# Surrogate-model predictions for real and hypothetical materials (not first-principles results)

ML-r2SCAN with hybrid band edges gives the interface between La0.7Ti0.3ON0.43 and InSb (remark: a learned potential made the glass; this method failed a lab check) a conduction-band edge of La0.7Ti0.3O1N0.43 above that of InSb of 2.5 eV.
ML-DFT (r2SCAN) gives melt-quenched amorphous 54.4Ta2O5-40WO3-5.6Al2O3 (mol%) (remark: a learned potential made the glass) a static dielectric constant of 15.
ML-DFT (r2SCAN) predicts that the (100) face of Ca3Hf2O6 in C2/c has an E_vac − E_VBM of 2.9 eV.
ML-r2SCAN+rVV10 with HSE06 band edges gives the Li2PdO2(001) (Immm)/ZnSe(110) (F-43m) interface a valence-band edge of Li2PdO2 above that of ZnSe of 0.5 eV.
ML-r2SCAN+rVV10 with HSE06 band edges gives the AgGaSe2(110) (I-42d)/Si2N2O(010) (Cmc21) interface a valence-band edge of AgGaSe2 above that of Si2N2O of 1.4 eV.
ML-DFT (r2SCAN) predicts that the a-SiO2/holmium oxide/a-HfO2 heterostructure (remark: a learned potential made the glass; this method failed a lab check; the HfO2 is largely crystalline) has a ΔVth of -0.34 V.
ML-r2SCAN with HSE06 band edges predicts that the ScP/Ge(100) interface (remark: this method failed a lab check) has an n-type barrier height of 0.4 eV.
ML-r2SCAN+rVV10 predicts that VPS3 (2L) (remark: this method failed a lab check) has a work of separation of 0.26 J/m².
ML-r2SCAN+rVV10 predicts that CuPd(110)/Ti5Si3(10−10) (Mn5Si3 type) (remark: this method failed a lab check) has a work of separation of 4.0 J/m².
ML-DFT (r2SCAN) predicts that CuMgZnAlSe4 in I-4 has a G-modulus of 25 GPa.
ML-DFT (r2SCAN) gives Nb6RuZn in P4/mmm a plasma energy of 4.4 eV.
ML-DFT (r2SCAN) gives the (001) face of Sr3Cu2O4F2 in I4/mmm a surface formation energy of 0.6 J/m².
ML-DFT (r2SCAN) gives Mg3Zn10 in Fmm2 an estimated energy gap of 0.0 eV.
ML-r2SCAN with hybrid band edges predicts that amorphous Y0.6Nb0.4O1.9 on Si (remark: a learned potential made the glass; this method failed a lab check) has a conduction-band edge of Y0.6Nb0.4O1.9 above that of Si of 0.8 eV.
ML-DFT (r2SCAN) gives the (12-1) surface of Ca2AuTaO6 in P21/m an E_vac − E_VBM of 6.4 eV.
ML-DFT (r2SCAN) predicts that Mg8Ti9Be4As6N12 in R3 has a formation enthalpy of -1.3 eV/atom.